Properties predicted by machine learning for known or invented materials

formula & functional & remark & predicted Tauc gap [eV] \\
\hline
Te$_{87}$Sb$_{7}$Se$_{6}$ glass & ML-r2SCAN with HSE06's shift & a learned potential made the glass; this method failed a lab check & 0.47 \\